Machine-learning estimates, not calculations

Formula & Theory & Remark & Result \\
\hline
I4/mcm CuAl$_{2}$ (110)/F$\bar{4}$3m AlAs (110) & surrogate r²SCAN+rVV10 & this method failed a lab check: work of separation & work per unit area to separate the interface into two free surfaces 1.15 J m-2 \\
Fm$\bar{3}$m Cu (111)/Pm$\bar{3}$m CsBr (110) & surrogate r²SCAN+rVV10 & this method failed a lab check: work of separation & work per unit area to separate the interface into two free surfaces 0.38 J m-2 \\
Fd-3m ZnRh2O4(111) on Pnma SrZnO2(001) & surrogate r²SCAN+rVV10 & - & work per unit area to separate the interface into two free surfaces 1.62 J m-2 \\
P6/mmm YbSi$_{2}$ (10$\bar{1}$1)/Pm$\bar{3}$m AuZn (111) & surrogate r²SCAN+rVV10 & - & work per unit area to separate the interface into two free surfaces 1.88 J m-2 \\
ZnO (11$\bar{2}$0)–Pb (001) interface & surrogate r²SCAN+rVV10 & this method failed a lab check: a work of adhesion's change between two substrates & reversible work per unit area to separate the interface into two free surfaces 0.65 J m-2 \\
P6$_{3}$/mcm Ti$_{5}$Si$_{3}$ (10$\bar{1}$1)/P$\bar{6}$2m CaAgAs (10$\bar{1}$0) & surrogate r²SCAN+rVV10 & this method failed a lab check: work of separation & work per unit area to separate the interface into two free surfaces 2.57 J m-2 \\
Ce(111) on Li2SiO3(100) (lithium metasilicate structure) & surrogate r²SCAN+rVV10 & this method failed a lab check: a work of adhesion's change between two substrates & reversible work per unit area to separate the interface into two free surfaces 0.96 J m-2 \\
Pm$\bar{3}$n Mo$_{3}$Si (111)/F$\bar{4}$3m BAs (111)A & surrogate r²SCAN+rVV10 & this method failed a lab check: work of separation & work per unit area to separate the interface into two free surfaces 3.64 J m-2 \\
P6$_{3}$/mmc Ti$_{3}$Al (20$\bar{2}$1)/P$\bar{3}$m1 Ta$_{2}$C (0001) & surrogate r²SCAN+rVV10 & - & work per unit area to separate the interface into two free surfaces 4.95 J m-2 \\
F-43m CdTe(100) on Fm-3m MgO(100) & surrogate r²SCAN+rVV10 & - & work per unit area to separate the interface into two free surfaces 0.39 J m-2 \\
Fd$\bar{3}$m YNi$_{2}$ (111)/Fm$\bar{3}$m YSb (100) & surrogate r²SCAN+rVV10 & - & work per unit area to separate the interface into two free surfaces 1.93 J m-2 \\
Pm$\bar{3}$m VIr$_{3}$ (110)/Pmc2$_{1}$ InGaN$_{2}$ (100) [wurtzite (11-20)] & surrogate r²SCAN+rVV10 & this method failed a lab check: work of separation & work per unit area to separate the interface into two free surfaces 2.82 J m-2 \\
P63/mmc Dy(10-10) on Im-3m Na(110) & surrogate r²SCAN+rVV10 & - & work per unit area to separate the interface into two free surfaces 0.88 J m-2 \\
C2/m Nb2Se(001) on I-43d Bi4Si3O12(110) & surrogate r²SCAN+rVV10 & this method failed a lab check: work of separation & work per unit area to separate the interface into two free surfaces 0.83 J m-2 \\
Pm$\bar{3}$m HfIr$_{3}$ (100)/Pnma SrNbO$_{3}$ (010) & surrogate r²SCAN+rVV10 & - & work per unit area to separate the interface into two free surfaces 3.79 J m-2 \\
Fm$\bar{3}$m NaCl (100)/P4/nmm BaHCl (001) & surrogate r²SCAN+rVV10 & - & work per unit area to separate the interface into two free surfaces 0.21 J m-2 \\